Neural-network predictions for possibly hypothetical materials (not first-principles results)

| Compound | Space group | Theory | Static relative permittivity |
|---|---|---|---|
| ordered Mg₀.₂₅Cd₀.₇₅O | P4̄3m | ML-r²SCAN and r²SCAN+rVV10 | 9.3 |
| ZnBe2Si3N6 | C2 | ML-r²SCANh | 8.8 |
| Ga(SO₄)F | P1̄ | ML-r²SCAN | 6.55 |
| ordered CuAl₀.₅Ga₀.₅S₂ | I4̄2m | ML-r²SCANh | 8.3 |